{"formula": "interface between largely disordered Ti₃Ni and amorphous HfO₂", "xc": "ML-r²SCAN", "remark": "a learned potential made the glass; this method failed a lab check", "EWF [eV]": 3.64}